Values estimated by a neural network for real and hypothetical materials.

ML-r2SCAN run on La2Cu4Zn3In(112) (P-4m2) finished: E_vac − EF = 3.6 eV
ML-r2SCAN run on Ir (Fm-3m), dilute Y solute finished: solution enthalpy referenced to the pure solute element = -0.7 eV
ML-HSE06+SOC run on GaSb–InAs0.0625P0.625Sb0.3125 heterointerface, (110) orientation, at the in-plane lattice constant of InAs0.8125P0.1875 (remark: this method failed a lab check) finished: conduction-band edge of InAs0.0625P0.625Sb0.3125 above that of GaSb = -0.6 eV
ML-r2SCAN with HSE06 band edges run on NiSb on a GaN (10-10) substrate (remark: this method failed a lab check) finished: Ec − EF at the interface = 1.2 eV
ML-r2SCAN+U run on MgTl2ZnBi2O10 (Pc) finished: CBM effective mass = 0.24 m₀
ML-r2SCAN+rVV10 with HSE06 band edges run on Cr (100) (Im-3m)/PbTiO3 (100) (P4mm) interface (remark: this method failed a lab check) finished: Ec − EF at the interface = 0.3 eV
ML-r2SCAN run on K2Ba6Pt3Rh2 (P-3m1) finished: B0 = 17 GPa
ML-r2SCAN+rVV10 run on 1L-MoSSe (S side down) in contact with WSi2 (110) finished: unrelaxed W_sep = 1.1 J m-2